## MnP2 in No. 96, at 300 K
ML-r2SCAN meta-GGA results
heat capacity weighted anharmonic linewidth percent of frequency: 0.3

## ordered CaTe0.8Se0.2 in No. 71, at 300 K
ML-r²SCAN+rVV10 results
heat capacity weighted anharmonic linewidth percent of frequency: 1.3

## Li3AlCr2O6(AsO4)2 in P-1, at 300 K
ML-r2SCAN meta-GGA results
heat capacity weighted anharmonic linewidth percent of frequency: 5.5

## RaSr4Te5 in No. 139, at 300 K
ML-r²SCAN+rVV10 results
heat capacity weighted anharmonic linewidth percent of frequency: 1.1